Q: What does ML-r2SCAN give for the zirconium platinum boride Zr<sub>2</sub>Pt<sub>6</sub>B [Fm-3m]?
A: The E<sub>f</sub> is -0.9 eV per atom.

Q: What does ML-r2SCAN give for Mg4SiB2 [P-6m2]?
A: The E<sub>f</sub> is 0.0 eV per atom.

Task: estimate the ML-r2SCAN result for Ba<sub>3</sub>Tl<sub>2</sub>Si<sub>4</sub>O<sub>14</sub> [P6<sub>3</sub>/m].
Answer: E<sub>f</sub> -2.7 eV per atom

Q: What does ML-r2SCAN give for La<sub>2</sub>CuAl<sub>7</sub> intermetallic [P-4m2]?
A: The E<sub>f</sub> is -0.4 eV per atom.